Estimated by a model fitted to DFT

ML-r2SCAN+rVV10 predicts that tetragonal Ta₂Ni (110) on cubic C (111) (remark: this method failed a lab check: work of separation) has a work of separation of 6.97 J/m².
ML-r2SCAN+rVV10 predicts that orthorhombic Nb₂B₃ (010) on tetragonal ZrH₂ (101) has a work of separation of 3.35 J/m².
ML-r2SCAN+rVV10 predicts that NaCl-type InTe (111) on cubic MgPd (100) has a work of separation of 2.06 J/m².
ML-r2SCAN+rVV10 predicts that P63/mmc Co(0001) on I-42d AgAlTe2(110) (remark: this method failed a lab check: work of separation) has a work of separation of 1.46 J/m².
ML-r2SCAN+rVV10 gives hexagonal C (0001) on hexagonal LaGa₂ (0001) a work of separation of 1.46 J/m².
ML-r2SCAN+rVV10 predicts that I4/mcm TiSb2(110) on P21/c MoO2(010) has a work of separation of 2.62 J/m².
ML-r2SCAN+rVV10 predicts that hexagonal Cd (101̄1) on trigonal Ti₃O (0001) has a work of separation of 2.85 J/m².
ML-r2SCAN+rVV10 gives trigonal MgO₂H₂ (0001) on cubic RbI (100) a work of separation of 0.26 J/m².
ML-r2SCAN+rVV10 gives Fm-3m NiSi2(111) on I4/mcm Zr2Ni(110) a work of separation of 3.79 J/m².
ML-r2SCAN+rVV10 gives tetragonal ScVO₄ (100) on trigonal Pr₂O₃ (0001) a work of separation of 1.34 J/m².
ML-r2SCAN+rVV10 gives monoclinic TaAs₂ (201̄) on cubic SrCl₂ (110) (remark: this method failed a lab check: work of separation) a work of separation of 0.46 J/m².
ML-r2SCAN+rVV10 gives Pm-3n Nb3Sn(110) on P21/m PbTi3O7(100) (remark: this method failed a lab check: work of separation) a work of separation of 2.31 J/m².
ML-r2SCAN+rVV10 predicts that cubic Ir (111) on orthorhombic Fe₃Al₂Si₄ (021) has a work of separation of 4.99 J/m².
ML-r2SCAN+rVV10 predicts that rhombohedral PtTe (0001) on orthorhombic TiGe₂ (010) has a work of separation of 0.84 J/m².
ML-r2SCAN+rVV10 predicts that hexagonal Zn (0001) on tetragonal TiAl₃ (001) has a work of separation of 2.55 J/m².
ML-r2SCAN+rVV10 predicts that I-4 Ni3P(110) on Fm-3m NbC(100) has a work of separation of 2.27 J/m².